Predictions of a model fitted to DFT for materials that may not exist.

Ba3Ac2O5F2 (I4/mmm, #139) by ML-r2SCAN + spin-orbit coupling => conduction spin splitting 0 meV
YCuTi (P42/mnm, #136) by ML-r2SCAN => Young's modulus 91 GPa
silicon carbide (SiC) (P3m1, #156), N at the C position (NC), defect formation energy minimized over growth conditions by ML-r2SCAN with HSE06 band edges (remark: further charges may be stable) => formation energy with Fermi level at valence band top (charge +1) -1.3 eV
AmCu4Sb3S4O4 (R3m, #160) by ML-r2SCAN => magnetisation 0.23 T